Predictions of a model fitted to DFT for materials that may not exist.

film of tetragonal InGaSb2 (001) [zincblende (100)] on orthorhombic Pb3O4 (100) by ML-r²SCAN+rVV10 with HSE06 band edges => valence-band offset (film minus the substrate) 1.7 eV
Mn6BrN3Cl2 in Cm by ML-r²SCAN+rVV10 => shear modulus of elasticity 21 GPa